Throughout this document, values are a machine-learned model's estimates of what the named functional would produce, not calculations or measurements. Some random noise has been added.

For interstitial Sc directly beside the vanadium-on-Ge substitution in SiGe, ordered as zinc blende (the real alloy is random), we find the ML-HSE06 neutral-state binding energy to be about 1.7 eV.
For a system consisting of an interface between amorphous La0.6Al0.4O1.5 and Ge(001) containing one Ru atom in an interstitial position (remark: an idealized interface; a learned potential made the glass), the ML-r2SCAN interface segregation energy is -0.3 eV.
The ML-HSE06 result for the pair stabilization energy (energy saved by combining two neutral defects into a neutral complex) of the 1NN complex of Bi substituting for Si with the Cu-on-Ge substitution in SiGe, ordered as zinc blende (the real alloy is random) is about 1.8 eV.
System: the complex formed when interstitial Mo joins a cluster of two B substituted next to a vacancy in silicon (remark: all defects neutral); functional: ML-HSE06; binding energy of the added interstitial: 3.89 eV.
For reference, the ML-r2SCAN+rVV10 relaxed separation energy per unit area for the W(110)-on-Si-ended 312 MAX-type Ti3SiC2(0001) interface carrying 6.2e14 atoms/cm² of H (remark: this method has passed no lab check, and failed one on pairs that react) is about 3.72 J/m².
Within the ML-HSE06 approximation, the pair stabilization energy (energy saved by combining two neutral defects into a neutral complex) for the first-neighbour pair formed by a vacancy on the Mo sublattice and a single S adatom in monolayer MoTe2 takes the value about 1.62 eV.
In the ML-HSE06 description of the nearest-neighbour pair of O at an interstitial site and the Ba_Si substitutional defect in SiGe, ordered as zinc blende (the real alloy is random), the defect binding energy (pair and separate parts all uncharged, positive means bound) is 1.6 eV.
The ML-r2SCAN interface segregation energy for the Pd_i defect where amorphous Al0.6Hf0.4O1.7 meets SiGe(001) (remark: an idealized interface; a learned potential made the glass) is -0.2 eV.
Question: For the H_i defect directly beside P substituting for O in cuprite Cu2O, what is the pair binding energy (neutral charge states, negative if unbound) in ML-HSE06? Answer: 1.8 eV.
Going by ML-HSE06, the defect-pair binding energy for P on the Ga sublattice immediately neighbouring a single Fe interstitial in β-Ga2O3 (remark: all defects neutral) should be about 0.74 eV.
Applied to the SrSi/SiGe(110) heterointerface hosting interstitial F (remark: an idealized interface), ML-r2SCAN gives the segregation energy (final minus initial energy as the dopant leaves the semiconductor interior for the best interface site) as -1.8 eV.
Note on the nearest-neighbour configuration of interstitial Zn and a single Sc interstitial in ZnO: binding energy (cost of moving the two defects far apart, all species neutral) with ML-HSE06 is about 0.26 eV.
